Machine-learning estimates, not calculations

MnPd (001) (P4/mmm)/Ir$_{3}$Ge$_{7}$ (100) (Im$\bar{3}$m) interface | ML-estimated r2SCAN+rVV10 | work of separation 3.1 J m⁻²
I-4 Ni3P(110) on P4/mmm MnPt(001) | ML-estimated r2SCAN+rVV10 | work of separation 3.36 J m⁻²
TiAl (110) (P4/mmm)/CaCl$_{2}$ (100) (Pnnm) interface | ML-estimated r2SCAN+rVV10 (remark: this method failed a lab check: work of separation) | work of separation 0.58 J m⁻²
I4/mcm Mo2B(101) on F-43m BN(100) | ML-estimated r2SCAN+rVV10 (remark: this method failed a lab check: work of separation) | work of separation 4.28 J m⁻²
Ti$_{5}$Se$_{4}$ (110) (I4/m)/SnO (001) (P4/nmm) interface | ML-estimated r2SCAN+rVV10 (remark: this method failed a lab check: work of separation) | work of separation 0.44 J m⁻²
Pm-3m YAg(110) on R-3m RbDyO2(0001) | ML-estimated r2SCAN+rVV10 (remark: this method failed a lab check: work of separation) | work of separation 0.28 J m⁻²
P63/mmc VP(10-10) on I4/mcm CuAl2(110) | ML-estimated r2SCAN+rVV10 | work of separation 2.21 J m⁻²
Au (111) (Fm$\bar{3}$m)/CoSn$_{2}$ (101) (I4/mcm) interface | ML-estimated r2SCAN+rVV10 | work of separation 1.88 J m⁻²
P63/mmc Ho(10-10) on Pm-3m BaMoO3(110) | ML-estimated r2SCAN+rVV10 | work of separation 3.17 J m⁻²
TiN (100) (Fm$\bar{3}$m)/TaAs (001) (I4$_{1}$md) interface | ML-estimated r2SCAN+rVV10 | work of separation 2.88 J m⁻²
SrTl (110) (Pm$\bar{3}$m)/ScF$_{3}$ (110) (Pm$\bar{3}$m) interface | ML-estimated r2SCAN+rVV10 (remark: this method failed a lab check: work of separation) | work of separation 1.22 J m⁻²
Fm-3m Na2O(110) on R-3m Bi2GeTe4(0001) | ML-estimated r2SCAN+rVV10 | work of separation 0.39 J m⁻²
MoSi$_{2}$ (101) (I4/mmm)/Zr$_{2}$Ni (211) (I4/mcm) interface | ML-estimated r2SCAN+rVV10 | work of separation 4.1 J m⁻²
NiB (010) (Cmcm)/CoSi (100) (P2$_{1}$3) interface | ML-estimated r2SCAN+rVV10 | work of separation 2.87 J m⁻²
Fm-3m Ir(110) on Pnma GdAlO3(100) | ML-estimated r2SCAN+rVV10 (remark: this method failed a lab check: work of separation) | work of separation 2.39 J m⁻²
BeO (0001)B (P6$_{3}$mc)/MoTe$_{2}$ (0001) (P6$_{3}$/mmc) interface | ML-estimated r2SCAN+rVV10 | work of separation 0.39 J m⁻²
Si$_{3}$Ge (110) (P$\bar{4}$m2) [diamond structure (100)]/BaMoO$_{4}$ (112) (I4$_{1}$/a) interface | ML-estimated r2SCAN+rVV10 | work of separation 0.89 J m⁻²
ScS (100) (Fm$\bar{3}$m)/GeSe (100) (Pnma) interface | ML-estimated r2SCAN+rVV10 (remark: this method failed a lab check: work of separation) | work of separation 0.67 J m⁻²
SrCN$_{2}$ (01$\bar{1}$2) (R$\bar{3}$m)/K$_{3}$P (10$\bar{1}$0) (P6$_{3}$/mmc) interface | ML-estimated r2SCAN+rVV10 | work of separation 0.33 J m⁻²
Fm-3m ErAs(100) on I4/mmm WSi2(001) | ML-estimated r2SCAN+rVV10 | work of separation 1.73 J m⁻²
RuAl (110) (Pm$\bar{3}$m)/RbHoO$_{2}$ (10$\bar{1}$4) (R$\bar{3}$m) interface | ML-estimated r2SCAN+rVV10 (remark: this method failed a lab check: work of separation) | work of separation 1.01 J m⁻²
MgI$_{2}$ (0001) (P$\bar{3}$m1)/Cu$_{2}$SiS$_{3}$ (010) (Cc) interface | ML-estimated r2SCAN+rVV10 | work of separation 0.2 J m⁻²
VRh$_{3}$ (100) (Pm$\bar{3}$m)/KMnF$_{3}$ (100) (Pm$\bar{3}$m) interface | ML-estimated r2SCAN+rVV10 (remark: this method failed a lab check: work of separation) | work of separation 1.72 J m⁻²
Ni$_{3}$P (100) (I$\bar{4}$)/AuI (001) (P4$_{2}$/ncm) interface | ML-estimated r2SCAN+rVV10 (remark: this method failed a lab check: work of separation) | work of separation 1 J m⁻²